These calculated values have been blurred a little, so none is exact.

With exchange and correlation described by approximate r2SCAN (VASP, relaxed), the shift of the electron barrier for the boron dopant replacing germanium at site 3 of atomic plane 4 (coordinated by 3 Ge and 1 Si) at the interface between Si$_{0.5}$Ge$_{0.5}$ and amorphous Ti$_{0.50}$(Si,Ge)0.50, sample 3 is about 0.84 eV.
Within the approximate HSE06 (Ansatz, unrelaxed) approximation, the shift of the electron barrier for Sn for Si in the film (site 1, with 6 Ti and 2 Si as neighbours) at a contact of amorphous Ti0.50Si0.50 on Si, sample 11 takes the value 0.0 eV.
The short answer is that the approximate r2SCAN (VASP, unrelaxed, k points: 4, spin orbit: False) shift of the electron barrier for Sb for Si in plane 4 (site 1, with 4 Si as neighbours) at a contact of amorphous Ti0.50Si0.50 on Si, sample 14 is about -0.53 eV.
In the case of the gallium dopant replacing germanium at site 3 of atomic plane 3 (coordinated by 2 Ge and 2 Si) at the interface between Si$_{0.5}$Ge$_{0.5}$ and amorphous Ti$_{0.50}$(Si,Ge)0.50, sample 10, the shift of the electron barrier from approximate r2SCAN (VASP, unrelaxed) is about 0.34 eV.
Checked the approximate HSE06 + spin-orbit coupling shift of the electron barrier for the indium impurity occupying silicon site 1 in plane 2, surrounded by 4 Si, at an amorphous Ti$_{0.33}$Si$_{0.67}$ contact on silicon (sample 2) and got about 0.00 eV.
